# Neural-network predictions (not simulated directly)

- 2L-MoCoTeO$_6$: ML-r²SCAN+rVV10 (remark: this method failed a lab check) work of separation 0.543 J/m²
- GaScS3 (Cc): ML-r2SCAN meta-GGA (remark: without LO-TO splitting) highest phonon wavenumber at q = 0 (without LO–TO splitting) 398 cm⁻¹
- CsAl$_3$As$_2$Se$_2$ (001) (P-4m2): ML-r2SCAN meta-GGA E$_{vac}$ − E$_{VBM}$ 1.73 eV
- Ta$_6$Nb$_3$Ni$_3$C$_2$ (Imm2): ML-r2SCAN meta-GGA free-carrier plasma frequency 2.11 eV